Surrogate-model predictions

compound	symmetry	case	functional	result
zincblende InP	F-43m	complex of a substitutional Ta impurity at the In site and a substitutional Zn impurity at the In site	ML-estimated HSE	E_bind (Fermi level at the conduction band minimum, positive = bound) 0.17 eV
wurtzite ZnO	P63mc	Sc on Zn's site next to Ta on Zn's site	ML-predicted HSE	E_bind (Fermi level in the middle of the gap, positive = bound) -1.27 eV
wurtzite GaN	-	complex of a substitutional Y impurity at the Ga site and a substitutional Zn impurity at the Ga site	estimated HSE	E_bind (Fermi level at the valence band maximum, positive = bound) 0.12 eV
bixbyite In2O3	Ia-3	Mn on In's site next to Na on In's site	surrogate HSE	E_bind ((Mn_{In}–Na_{In})⁺² formed from Mn_{In}⁺² + Na_{In}⁰, positive = bound) 0.69 eV
Si2N2O	Cmc21	C on O's site next to Zr on Si's site	ML-estimated HSE	E_bind ((C_{O}–Zr_{Si})⁺¹ formed from C_{O}⁺¹ + Zr_{Si}⁰, positive = bound) 0.31 eV
wurtzite BeO	-	complex of a substitutional Te impurity at the O site and a vacancy on the O sublattice	ML-HSE	E_bind ((Te_{O}–V_{O})⁻¹ formed from Te_{O}⁰ + V_{O}⁻¹, positive = bound) 2.08 eV
beta-Ga2O3	C2/m	complex of a substitutional Zn impurity at the Ga site and interstitial Mn	ML-estimated HSE	E_bind ((Zn_{Ga}–Mn_{i})⁺¹ formed from Zn_{Ga}⁻¹ + Mn_{i}⁺², positive = bound) 1.21 eV
cubic GaAs	-	complex of a substitutional P impurity at the Ga site and a vacancy on the Ga sublattice	ML-HSE	E_bind ((P_{Ga}–V_{Ga})⁻¹ formed from P_{Ga}⁺² + V_{Ga}⁻³, positive = bound) 1.82 eV
m-HfO2	-	complex of a substitutional Mo impurity at the Hf site and interstitial F	ML-predicted HSE	E_bind ((Mo_{Hf}–F_{i})⁺² formed from Mo_{Hf}⁺² + F_{i}⁰, positive = bound) -0.16 eV
zincblende GaSb	-	complex of a substitutional N impurity at the Sb site and a vacancy on the Ga sublattice	estimated HSE	E_bind ((N_{Sb}–V_{Ga})⁻¹ formed from N_{Sb}⁰ + V_{Ga}⁻¹, positive = bound) 0.36 eV
alpha-Al2O3	R-3c	complex of a substitutional P impurity at the Al site and a substitutional Ta impurity at the Al site	ML-estimated HSE	E_bind (neutral defects, positive = bound) 1.98 eV
4H-SiC	-	complex of a substitutional Ga impurity at the Si site and a substitutional vanadium impurity at the Si site	ML-estimated HSE	E_bind (Fermi level at the valence band maximum, positive = bound) 0.39 eV
quartz-type GeO2	-	complex of a substitutional Y impurity at the Ge site and interstitial Co	estimated HSE	E_bind (Fermi level in the middle of the gap, positive = bound) 1.62 eV
CuAu-type In0.5Ga0.5As	-	complex of a substitutional Al impurity at the In site and a substitutional Ti impurity at the In site, an ordered alloy	estimated HSE	E_bind ((Al_{In}–Ti_{In})⁺¹ formed from Al_{In}⁰ + Ti_{In}⁺¹, positive = bound) -0.08 eV
B1 N1	F-43m	complex of a substitutional Be impurity at the B site and a substitutional Zr impurity at the B site	surrogate HSE	E_bind ((Be_{B}–Zr_{B})⁻¹ formed from Be_{B}⁻¹ + Zr_{B}⁰, positive = bound) 0.2 eV
low quartz (SiO2)	-	complex of a substitutional Al impurity at the Si site and a substitutional N impurity at the O site	ML-estimated HSE	E_bind ((Al_{Si}–N_{O})⁻² formed from Al_{Si}⁻¹ + N_{O}⁻¹, positive = bound) -1.78 eV